Answer: the room-temperature ML-estimated elastic constant C44 of Cu$_{2.8692}$Co$_{0.08}$Al$_{0.9088}$Be$_{0.142}$ is 72 GPa.
Answer: the room-temperature ML-estimated elastic constant C44 of W$_{0.9}$Sb$_{0.1}$ is 100 GPa.
Answer: the room-temperature ML-estimated elastic constant C44 of CaTa$_{1.14}$As$_{2.86}$O$_{11}$ is 90 GPa.
Answer: the room-temperature ML-estimated elastic constant C44 of Ho$_{0.2}$Nd$_{0.8}$FeTeO$_6$ (space group P$\bar{3}$, no. 147) is 73 GPa.